Estimates from a network trained on simulations for materials that may not exist (not calculations).

| Crystal | Symmetry | System | Functional | Remark | Result |
|---|---|---|---|---|---|
| hexagonal CsSe | No. 194 | - | ML-r²SCAN+rVV10 | - | valence-band separation Ev1 − Ev2 0.004 eV |
| orthorhombic LaYAuPt | No. 38 | - | ML-r2SCAN | - | CIELAB lightness L* 70.6 |
| trigonal Er2O2Se | No. 164 | - | ML-HSE06 | - | normal-incidence reflectivity from ε∞ 0.146 |
| orthorhombic CaLu5O7F3 | No. 36 | temperature: 300 K | ML-r2SCAN | - | lattice thermal conductivity at a grain size of 100 nm 2.53 W/(m K) |
| Sr2MgPtAu | P4/nmm | - | ML-r2SCAN | - | CIELAB lightness L* 79.7 |
| ZrOS(110) on In2Ge2O7(010) | - | - | ML-r²SCAN+rVV10 with HSE06 band edges | - | CBO (ZrOS relative to In2Ge2O7) 1.44 eV |
| Zr0.4Si0.35Al0.25OxNy glass (N/(N+O) = 0.5) | - | - | ML-r²SCAN+rVV10 | a learned potential made the glass | average distance between bonded atoms 1.968 Å |
| SrCl2 | R-3m | - | ML-r²SCAN+U+rVV10 and HSE06 | - | vibrational part of the static dielectric constant 3.26 |